Neural-network predictions for real and hypothetical materials

We ran ML-r²SCAN on Al with Ta in solid solution (400 K) and found that its intergranular segregation free energy is -0.33 eV.

We ran ML-r²SCAN on Cu with Tl in solid solution (750 K) and found that its intergranular segregation free energy is -0.73 eV.

When Mn-doped hcp-Co at 800 K is calculated with ML-r²SCAN, the intergranular segregation free energy is -0.22 eV.

We ran ML-r²SCAN on Ni with Hf in solid solution (800 K) and found that its intergranular segregation free energy is -0.88 eV.

We ran ML-r²SCAN on Mo with P in solid solution (750 K) and found that its intergranular segregation free energy is -1.78 eV.

We ran ML-r²SCAN on Ti with Sb in solid solution (500 K) and found that its intergranular segregation free energy is -0.32 eV.

We ran ML-r²SCAN on Ti with Ba in solid solution (600 K) and found that its intergranular segregation free energy is -0.61 eV.

We ran ML-r²SCAN on Ir with C in solid solution (550 K) and found that its intergranular segregation free energy is -1.22 eV.

We ran ML-r²SCAN on Al with Ir in solid solution (900 K) and found that its intergranular segregation free energy is -0.62 eV.

We ran ML-r²SCAN on Au with Ba in solid solution (600 K) and found that its intergranular segregation free energy is -1.63 eV.

We ran ML-r²SCAN on Si in Ni at 600 K and found that its intergranular segregation free energy is -0.40 eV.

When Cu with Li in solid solution (750 K) is calculated with ML-r²SCAN, the intergranular segregation free energy is -0.23 eV.

We ran ML-r²SCAN on Co with Cd in solid solution (750 K) and found that its intergranular segregation free energy is -0.67 eV.

When Al with In in solid solution (850 K) is calculated with ML-r²SCAN, the intergranular segregation free energy is -0.49 eV.

We ran ML-r²SCAN on Zr in Al at 850 K and found that its intergranular segregation free energy is -0.42 eV.

When Li in Ta at 400 K is calculated with ML-r²SCAN, the intergranular segregation free energy is -0.86 eV.